Neural-network predictions for known or invented materials (not simulated directly)

Task: estimate the ML-r²SCAN result for Na7Sn3 in Cmc2_1, orthorhombic.
Answer: K_0 17.8 GPa

Q: What does ML-r²SCAN give for MgAgGe2 in P4/mmm, tetragonal?
A: The K_0 is 73 GPa.

Task: estimate the ML-r2SCAN+rVV10 result for Hf6H12Ga4O18P6 in P-1, triclinic.
Answer: K_0 44.0 GPa

Q: What does ML-r²SCAN give for Hf4AlIn2N2 in P-6m2, hexagonal?
A: The K_0 is 140 GPa.